Surrogate-model predictions

Within ML-HSE06 hybrid DFT, a nearest-neighbor F_i–O_i pair in GaN is found to have a complex binding energy (F_i′ + O_i′′ → (F_i–O_i)′′′, isolated defects minus complex) of -0.23 eV.
A nearest-neighbor F_O–Mo_Hf pair in ferroelectric orthorhombic HfO2 was studied in estimated HSE06 hybrid DFT, where its complex binding energy (Fermi level at the host's own trapped hole's level, isolated defects minus complex) equals -0.34 eV.